Output of a DFT surrogate for materials that may not exist:

We ran ML-DFT-r2SCAN on Rb₄SeSn₄Te₇Zn₂ in R3, #146 and found that its maximum thickness-shear-mode (TSM) coupling coefficient k² is 1.5 %.
When In₂La₃Si₄ in C2/m, #12 is calculated with ML-DFT-r2SCAN, the reflectivity at the bottom of the spectral dip is 45.7 %.
We ran ML-r²SCAN+U+rVV10 on Ni4(Mo2O7)(MoO4)3 in Amm2 and found that its Js is 0.000 T.
When Ba2LaHf3Sn4 in P-4m2 is calculated with ML-DFT-r2SCAN, the absorption cross section per unit volume of a small sphere in water from 700 to 1350 nm is 5.38 μm²/μm³.
We ran ML-DFT-r2SCAN on Ir₄Nb₅Pd₂Rh₅Zn₅ in C2/m, #12 and found that its Im ε_inter at ħω = 1.25 eV is 35.1.
When C₄Co₃Fe₃Ni₂ in I4mm, #107 is calculated with ML-DFT-r2SCAN, the Curie-Weiss temperature θCW is 351 K.
When Al₃Li₂NaSe₁₂Sn₃ in I4̄, #82 is calculated with ML-r²SCAN+SOC, the conduction-electron spin splitting is 0.0 meV.
We ran ML-HSE06+SOC on In0.25Ga0.75As0.6875Sb0.3125/In0.5Al0.5P on AlAs0.5625Sb0.4375(001) and found that its estimated Eg(In₀.₂₅Ga₀.₇₅As₀.₆₈₇₅Sb₀.₃₁₂₅) is 0.510 eV.
When Pd3Ag2O in Cmmm is calculated with ML-DFT-r2SCAN, the ρλ product along the best axis is 19.8 ×10⁻¹⁶ Ω m².
When the rhombohedral Bi₂Te₂Se(0001)/cubic BaSnO₃(100) interface is calculated with ML-r²SCAN+rVV10, the interfacial dipole is -0.48 eV.
When an α-Al(100)/cubic SrSe(100) Schottky contact is calculated with ML-r²SCAN+rVV10 with HSE06 band edges (remark: this method failed a lab check), the Schottky barrier Φp is 1.78 eV.
When LuNi3B2 in Imma is calculated with ML-DFT-r2SCAN, the absorption cross section per unit volume of a small sphere in water from 700 to 1350 nm is 5.41 μm²/μm³.